Neural-network predictions for materials that may not exist

Task: estimate the ML-r²SCAN result for CuSiB6 (Cmce).
Answer: static dielectric constant 13.2

Task: estimate the ML-r²SCAN result for Zr3SrCS5 (No. 14).
Answer: plasma frequency 1.13 eV